CNa12 (space group #204)
functional: ML-DFT-r2SCAN
energy of formation: 0.1 eV per atom

ZnAg2SiTe3Se (space group #8)
functional: ML-DFT-r2SCAN
bulk modulus: 48 GPa

TaO(PO4) (space group P212121)
functional: ML-DFT-r2SCAN
predicted band gap: 4.0 eV

Fe5Nb4Hf (space group #123)
functional: ML-DFT-r2SCAN
energy of formation: 0.0 eV per atom

amorphous Ge0.59Sc0.19Al0.12Mg0.1O0.946N0.532
functional: ML-DFT-HSE06
remark: a learned potential made the glass
predicted gap with tail states: 3.8 eV

junction between Zn0.9375Mg0.0625S0.25Te0.75 and Al0.625Ga0.375As0.5Sb0.5, pseudomorphic on In0.3125Ga0.6875As(001)
functional: ML-HSE06 with spin–orbit coupling
remark: this method failed a lab check
hole barrier from the first layer into the second: -0.4 eV

SiH3F (space group #14), (1 0 2) surface, from the bulk band edges
functional: ML-DFT-HSE06
ionization potential: 8.6 eV

yttrium dodecaboride (100) (Fm-3m)/germanium(110) (Fd-3m) interface
functional: ML-r2SCAN+rVV10
remark: this method failed a lab check
work of separation: 2.2 J/m²

Ag6GeO4(SO4) (space group I41/amd), Si on Ge's site
functional: an ML model of the study of a defect (r2SCAN, against HSE06's band edges)
remark: further charges may be stable
defect's formation energy in mid-gap, under the growth that favours it: 0.4 eV

2L-NbRhTe4
functional: ML-r2SCAN+rVV10
remark: this method failed a lab check
work of separation: 0.37 J/m²

MnMo12Ge3 (space group #111)
functional: ML-DFT-r2SCAN
energy of formation: -0.1 eV per atom

Ca3GeO (space group #62), Ni_Ge, optimal growth conditions for forming the defect
functional: ML-r2SCAN with HSE06 band edges
remark: further charges may be stable
formation energy with Fermi level in mid gap: 1.5 eV

LaCaRaSbO6 (space group #2)
functional: ML-DFT-r2SCAN
bulk modulus: 120 GPa

Rh9V2Th (space group #166)
functional: ML-DFT-r2SCAN
bulk modulus: 233 GPa

amorphous Si80Ir20 oxide
functional: ML-r2SCAN+rVV10
remark: a learned potential made the glass
density: 3.2 g/cm³

ScCa3BSb4 (space group #218)
functional: ML-DFT-r2SCAN
energy of formation: -0.8 eV per atom